This document contains no calculations or measurements, only machine-learned estimates of what each named method would give. Some random noise has been added.

At the estimated r²SCAN level, the segregation energy (final minus initial energy as the dopant leaves the semiconductor interior for the best interface site) for Ga on a host lattice site located at the SiGe (110)/Ru2Si (Co2Si type) boundary (remark: an idealized interface) is -0.69 eV.
Next is a defect pair of Ge-site Cd and the Mn interstitial in zincblende Si₀.₅Ge₀.₅ (ordered mixed crystal), where estimated HSE06 puts the association energy (neutral pair from neutral constituents, positive = bound) at 2.06 eV.
The energy of segregation (dopant at the optimal interface site minus dopant in the semiconductor) for the ScP/Si (100) heterointerface hosting a single Al atom replacing Si (remark: an idealized interface), according to estimated r²SCAN, is -1.4 eV.
According to estimated r²SCAN, the work of separation after relaxation for TiN (001)/Al-terminated V2AlC (0001) with 9.3e14 Ti atoms per square centimetre between film and substrate (remark: not checked against measurements) equals 2.92 J/m².
The predicted binding energy Eb (neutral pair from neutral constituents, > 0 is attractive) for the complex formed by interstitial Cl and Cr substituting for Be (Cl_{i}–Cr_{Be}) in wurtzite BeO (P6_3mc), using estimated HSE06, is 5.6 eV.
For Mg (0001) bonded to baddeleyite-structured HfO2 (-111) with B at a dose of 1.3e15 cm^-2 in between (remark: this method failed a lab check: a work of adhesion's change between two substrates), estimated r2SCAN+rVV10 gives the work of separation as about 0.92 J/m².
